* In0.75Ga0.25As0.75Sb0.25/AlAs0.9375Sb0.0625 on InP(001): ML-HSE06 with spin–orbit coupling (remark: this method failed a lab check) VBO (In₀.₇₅Ga₀.₂₅As₀.₇₅Sb₀.₂₅ − AlAs₀.₉₃₇₅Sb₀.₀₆₂₅) 0.71 eV